Estimated by a model fitted to DFT

Compound, Theory, Remark, Work of separation [J/m²]
Pm-3m TiRu(100) on R-3m Bi(0001), ML-predicted r²SCAN+rVV10, -, 2.36
film of tetragonal Hf2Si (001) on cubic AgBr (100), ML-predicted r²SCAN+rVV10, this method failed a lab check: work of separation, 2.35
P41212 Ti5Si4(100) on P-3m1 Nd2O2S(0001), ML-predicted r²SCAN+rVV10, this method failed a lab check: work of separation, 1.77
I4/m Nb5Se4(110) on P63/mmc Tb(10-11), ML-predicted r²SCAN+rVV10, -, 2.17